Learned estimates of DFT results for materials that may not exist (not simulated directly).

ML-r²SCAN with HSE06 band edges run on BaP2O6 (C2/m), interstitial Ba (remark: further charges may be stable) finished: (0/+) level relative to the valence band maximum = 5.46 eV